intermetallic VMn4Ga3 (I4/mcm), (110) surface plane by ML-r2SCAN -> surface energy 1.51 J/m^2